Surrogate-model predictions

Q: What does ML-estimated HSE give for the V_Hf–Cr_i complex in ferroelectric orthorhombic hafnium oxide (remark: shallow levels aren't counted)?
A: The charge-state transition level (1-/2-) referenced to the VBM is 3.25 eV.

Task: estimate the estimated HSE result for the N_O–Na_i complex in theta-alumina (remark: shallow levels aren't counted).
Answer: charge-state transition level (2+/1+) referenced to the VBM 0.71 eV

Task: estimate the ML-estimated HSE result for the Cu_i–H_i complex in monoclinic zirconia (remark: shallow levels aren't counted).
Answer: charge-state transition level (2+/0) referenced to the VBM 3.64 eV

Task: estimate the ML-predicted HSE result for the Ca_Be–Ga_Be complex in bromellite (beryllium oxide) (remark: shallow levels aren't counted).
Answer: charge-state transition level (2+/1+) referenced to the VBM 0.08 eV

Q: What does estimated HSE give for the Na_Ga–Cl_i complex in wurtzite gallium nitride (remark: shallow levels aren't counted)?
A: The charge-state transition level (0/1-) referenced to the VBM is 0.78 eV.

Q: What does ML-HSE give for the B_Si–Zn_C complex in 4H-silicon carbide in P63mc, No. 186 (remark: shallow levels aren't counted)?
A: The charge-state transition level (0/1-) referenced to the VBM is 1.35 eV.

Task: estimate the ML-estimated HSE result for tin at a substitutional site next to vanadium in an interstitial position in cubic diamond (carbon) (remark: shallow levels aren't counted).
Answer: charge-state transition level (0/1-) referenced to the VBM 4.37 eV

Q: What does ML-estimated HSE give for Ti on Mg's site next to Zr on Mg's site in MgO in Fm-3m (remark: shallow levels aren't counted)?
A: The charge-state transition level (1+/0) referenced to the VBM is 5.55 eV.

Task: estimate the ML-HSE result for the In_Y–Se_O complex in cubic yttrium oxide (remark: shallow levels aren't counted).
Answer: charge-state transition level (0/2-) referenced to the VBM 5.22 eV

Task: estimate the ML-estimated HSE result for C on Ga's site next to F on As's site in zinc-blende GaAs in F-43m (remark: shallow levels aren't counted).
Answer: charge-state transition level (3+/2+) referenced to the VBM 0.29 eV

Q: What does ML-HSE give for the Sb_Zr–Y_Zr complex in ordered Hf0.5Zr0.5O2 in Pc, No. 7 (long-range-ordered alloy) (remark: shallow levels aren't counted)?
A: The charge-state transition level (1+/0) referenced to the VBM is 0.48 eV.

Q: What does ML-predicted HSE give for Ba on Si's site next to Zr on Si's site in α-quartz SiO2 in P3221 (remark: shallow levels aren't counted)?
A: The charge-state transition level (1-/2-) referenced to the VBM is 3.63 eV.

Q: What does estimated HSE give for the Si_Ge–Zn_Ge complex in rutile germanium dioxide in P42/mnm, No. 136 (remark: shallow levels aren't counted)?
A: The charge-state transition level (0/1-) referenced to the VBM is 0.88 eV.

Q: What does surrogate HSE give for interstitial Be next to interstitial F in CaF2 in Fm-3m (remark: shallow levels aren't counted)?
A: The charge-state transition level (2+/1+) referenced to the VBM is 0.51 eV.

Task: estimate the ML-HSE result for the Cd_Sc–Ti_Sc complex in cubic scandium oxide in Ia-3, No. 206 (remark: shallow levels aren't counted).
Answer: charge-state transition level (1+/0) referenced to the VBM 0.77 eV

Task: estimate the ML-estimated HSE result for the Ge_Ti–Mg_Ti complex in rutile (titanium dioxide) (remark: shallow levels aren't counted).
Answer: charge-state transition level (0/2-) referenced to the VBM 0.5 eV

Q: What does ML-estimated HSE give for the Si_Al–Fe_i complex in zinc blende aluminum arsenide (remark: shallow levels aren't counted)?
A: The charge-state transition level (1+/0) referenced to the VBM is 2.07 eV.

Task: estimate the ML-estimated HSE result for the As_O–Mo_In complex in bixbyite indium oxide in Ia-3, No. 206 (remark: shallow levels aren't counted).
Answer: charge-state transition level (4+/2+) referenced to the VBM 0.69 eV

Task: estimate the ML-HSE result for the F_P–Si_Ga complex in cubic gallium phosphide (remark: shallow levels aren't counted).
Answer: charge-state transition level (3+/2+) referenced to the VBM 0.48 eV

Task: estimate the ML-predicted HSE result for the Ba_Cd–Mn_i complex in zinc blende cadmium telluride in F-43m, No. 216 (remark: shallow levels aren't counted).
Answer: charge-state transition level (1+/0) referenced to the VBM 1.37 eV

Q: What does surrogate HSE give for the Pt_Si–K_i complex in c-silicon (remark: shallow levels aren't counted)?
A: The charge-state transition level (1+/0) referenced to the VBM is 0.53 eV.

Q: What does estimated HSE give for the Ag_Ga–Fe_Ga complex in monoclinic gallium oxide (remark: shallow levels aren't counted)?
A: The charge-state transition level (0/1-) referenced to the VBM is 1.51 eV.

Task: estimate the surrogate HSE result for the V_Si–H_i complex in Si2N2O (disilicon dinitride oxide) in Cmc21, No. 36 (remark: shallow levels aren't counted).
Answer: charge-state transition level (2-/3-) referenced to the VBM 4.13 eV

Q: What does ML-estimated HSE give for the Ga_Si–P_Si complex in β-silicon nitride (remark: shallow levels aren't counted)?
A: The charge-state transition level (1+/0) referenced to the VBM is 0.04 eV.

Q: What does ML-estimated HSE give for the Zn_Ge–Zn_Ge complex in diamond-cubic germanium in Fd-3m, No. 227 (remark: shallow levels aren't counted)?
A: The charge-state transition level (3-/4-) referenced to the VBM is 0.7 eV.

Q: What does surrogate HSE give for the Ag_La–Ti_La complex in rhombohedral lanthanum aluminate (remark: shallow levels aren't counted)?
A: The charge-state transition level (1+/0) referenced to the VBM is 0.66 eV.